| Compound | Method | Specific interfacial energy [J/m2] |
|---|---|---|
| F-terminated diamond (100) covered by TiAl | ML-DFT (r2SCAN) | -2.09 |
| InP (100) covered by Mg2Er | ML-DFT (r2SCAN) | -1.23 |
| F-terminated diamond (111) covered by Ni3Ge | ML-DFT (r2SCAN) | -3.78 |
| BeTe (001) covered by Ta3B4 | ML-DFT (r2SCAN) | 1.92 |